Compound  Space group  Case  Functional  Remark  Result
Cu(111) on Mg-ended MgB2(0001) (aluminium diboride structure)  -  -  ML-r2SCAN+rVV10  this method failed a lab check  work of separation 2.89 J/m²
NiMnSb$_{2}$O$_{6}$  #15  -  ML-r2SCAN+U  -  estimated band gap 1.55 eV
β-Al$_{1.5}$In$_{0.5}$O$_{3}$/β-Al$_{0.75}$In$_{0.25}$GaO$_{3}$ interface, coherently strained to (001)-oriented β-Al$_{0.25}$Ga$_{1.75}$O$_{3}$  -  -  an ML model of a dielectric-dependent hybrid + spin-orbit coupling  this method failed a lab check  hole barrier from the first layer into the second -0.22 eV
Li$_{27}$Y$_{22}$Zr$_{11}$Zn$_{12}$  #65  -  ML-r²SCAN  -  formation energy -0.07 eV/atom
Ba$_{6}$BiAs$_{2}$P  #14  -  ML-HSE  -  estimated band gap 1.15 eV
a-Ba$_{40}$Si$_{34}$Se$_{26}$  -  -  ML-r2SCAN+rVV10  a learned potential made the glass  Young's modulus 32.0 GPa
Cs4Bi2Se4S7  Cm  -  ML-r2SCAN, over all directions  -  mean electron effective mass 0.66 m_e
La(OH)2Br  P21/m  -  ML-r2SCANh  without LO-TO splitting  highest zone-center phonon frequency 3775 cm-1
Ag3Ga8Al2  C2/m  -  ML-r²SCAN  -  phonon-limited resistivity at 300 K 23.0 μΩ cm
Ca$_{2}$(BO$_{3}$)F  #62  -  ML-GGA-PBEsol  -  electronic permittivity 2.87
crystalline W$_{3}$TiC$_{4}$/amorphous Al$_{2}$O$_{3}$  -  -  ML-r²SCAN  a learned potential made the glass; this method failed a lab check  effective work function 4.18 eV
Gd$_{5}$S$_{4}$  #87  -  ML-r²SCAN  -  shear modulus 35.9 GPa
Ba$_{2}$HfRu$_{2}$PtAu$_{8}$  #187  -  ML-r²SCAN  -  estimated band gap 0.00 eV
(001)-oriented PtIr$_{2}$ surface  #139  -  ML-r2SCAN+rVV10  -  work function 5.62 eV
GeW2O8  P213  W on Ge's site  ML-HSE  further charges may be stable  transition level above valence band (0/-1) 4.29 eV
P42/nmc HfO2(100) on F-43m GaN(111)B, fit 2  -  -  ML-r2SCAN+rVV10 with HSE06 band edges  -  valence offset (film less substrate) -1.78 eV
(111)-oriented MgGaPd$_{2}$Au$_{13}$ surface  #2  -  ML-r²SCAN  -  work function 4.88 eV
Y$_{0.5}$Bi$_{0.5}$ScO$_{3}$/LaYO$_{3}$ interface, coherently strained to (001)-oriented KTa$_{0.25}$Nb$_{0.75}$O$_{3}$  -  -  an ML model of a dielectric-dependent hybrid + spin-orbit coupling  this method failed a lab check  electron barrier from the first layer into the second 1.82 eV
(0001)-oriented Ni$_{2}$AsTe$_{2}$ surface  #194  -  ML-r²SCAN  -  adsorption energy of OOH by r2SCAN 4.74 eV
(001)-oriented Ra$_{2}$WO$_{5}$ surface  #15  from the bulk band edges  ML-HSE  -  ionization energy 4.42 eV
Sb$_{4}$Te$_{4}$ICl$_{3}$  #160  -  ML-r2SCAN+rVV10  -  shear modulus 11.8 GPa
ScSbBi  #62  -  ML-r²SCAN  -  shear modulus 29.6 GPa
crystalline TaAlC$_{2}$/amorphous Al$_{2}$O$_{3}$, with 7 interfacial O atoms per nm²  -  -  ML-r²SCAN  a learned potential made the glass; this method failed a lab check  effective work function 4.34 eV
amorphous 64.9SiO$_{2}$·27Ta$_{2}$O$_{5}$·8.1Sc$_{2}$O$_{3}$  -  -  ML-r²SCAN  a learned potential made the glass  formation energy -3.00 eV/atom